{"formula": "CuPd(110) on LaOBr(001) (matlockite structure)", "xc": "ML-r2SCAN+rVV10 with HSE06 band edges", "electron Schottky barrier [eV]": 1.63}
{"formula": "NiAl(110) on LiCl(001) (rock salt type)", "xc": "ML-r2SCAN+rVV10 with HSE06 band edges", "electron Schottky barrier [eV]": 4.51}
{"formula": "Hf(0001) on C(110) (diamond structure)", "xc": "ML-r2SCAN+rVV10 with HSE06 band edges", "electron Schottky barrier [eV]": 4.17}
{"formula": "Cu3Au(111) on Hf-ended SrHfO3(101) (orthorhombic perovskite structure)", "xc": "ML-r2SCAN+rVV10 with HSE06 band edges", "electron Schottky barrier [eV]": 2.77}